Estimated by a model fitted to DFT

According to ML-r2SCAN+rVV10, rhombohedral PtTe (0001)/α-V2C (010) has a work of separation of 2.01 J/m².